{"formula": "Zr5Te", "sg": "C2/m", "xc": "ML-r²SCAN", "electrical resistivity at 300 K [μΩ-cm]": 86}
{"formula": "Y18Co10Bi3As2P2", "sg": "Immm", "xc": "ML-r²SCAN", "electrical resistivity at 300 K [μΩ-cm]": 119}